Calculated results with some random noise added

approximate HSE06 predicts that substitutional S on the C site adjacent to B on the C sublattice in 4H-SiC has a binding energy for B_C(-1) + S_C(+1) → B_C–S_C(0) of 0.53 eV. approximate HSE06 predicts that Sn on Ge's site next to interstitial O in zinc-blende SiGe (F-43m) (an ordered alloy) (remark: Sn_Ge–O_i(0) can rearrange into a lower defect; Sn_Ge(0) can rearrange into a lower defect) has a binding energy (positive if they attract) (between neutral defects) of -0.1 eV. approximate HSE06 predicts that the first-neighbour pair formed by the C-on-O substitution and C on the O sublattice in alpha-Al2O3 (R-3c) (remark: a level of C_O–C_O may be missing) has a complex binding energy for total charge +1 of 4.81 eV. approximate HSE06 predicts that N in place of one O atom paired with a H_i interstitial in β-Ga2O3 has a binding energy, neutral complex from neutral partners of 2.95 eV. approximate HSE06 predicts that a complex of a C_N substitution and the N vacancy in wurtzite AlN (P63mc) (remark: C_N(+5) may not be converged) has a pair binding energy for a Fermi level at the valence band's top of -1.38 eV. approximate HSE06 gives an extra Zn atom between lattice sites as a nearest neighbour of a single N atom replacing O in wurtzite ZnO (P63mc) a complex binding energy, N_O(0) + Zn_i(+2) → N_O–Zn_i(+2) of 0.2 eV. approximate HSE06 predicts that Zr substituting for Si beside a Zr atom occupying a Si site in α-quartz SiO2 has a binding energy (positive if they attract) (Zr_Si(0) + Zr_Si(0) → Zr_Si–Zr_Si(0)) of -0.73 eV. approximate HSE06 predicts that Sr on Hf's site next to a vacancy of O in HfO2 (Pca21) has a binding energy of the complex formed via Sr_Hf(-2) + v_O(+2) → Sr_Hf–v_O(0) of 2.04 eV. approximate HSE06 predicts that Hf on Zr's site next to Ta on Zr's site in monoclinic ZrO2 has a binding energy (positive if they attract) (between neutral defects) of 0.05 eV. approximate HSE06 predicts that the Ga vacancy as a nearest neighbour of one Mg atom in place of a host Ga atom in wurtzite GaN (P63mc) (remark: Mg_Ga–v_Ga can rearrange into a lower defect) has a Fermi-level-dependent binding energy at mid-gap of -0.4 eV. approximate HSE06 predicts that a complex of Zn on the Si sublattice and a single Zn atom replacing Si at nearest-neighbour separation in silicon has a binding energy for E_F pinned at the conduction band's bottom of 0.59 eV. approximate HSE06 gives the V_O defect in the first coordination shell of one H atom in an interstitial position in rutile SnO2 (remark: the atom fills the vacancy) a binding energy (positive if they attract) (between neutral defects) of 0.57 eV. approximate HSE06 gives Mg on Zn's site next to interstitial F in InGaZnO4 (P2/m) (an ordered alloy) (remark: Mg_Zn–F_i can rearrange into a lower defect; F_i can rearrange into a lower defect) a binding energy (positive if they attract) (Fermi level at mid-gap) of 0 eV. approximate HSE06 predicts that a complex of Na replacing a Sr atom and a vacant O site in tetragonal SrTiO3 (I4/mcm) (remark: sensitive to the host's soft mode; the perfect host can distort, which the reference lacks) has a Fermi-level-dependent binding energy at mid-gap of 0.13 eV. approximate HSE06 gives substitutional C on the O sublattice next to substitutional La on the Zr sublattice in HfZrO4 (Pc) (an ordered alloy) a binding energy (positive if they attract) (C_O(-2) + La_Zr(-1) → C_O–La_Zr(-3)) of -0.83 eV. approximate HSE06 gives the nearest-neighbour configuration of a single Zn atom replacing In and the W-on-In substitution in bixbyite In2O3 (Ia-3) a binding energy for E_F pinned at the conduction band's bottom of 1.35 eV.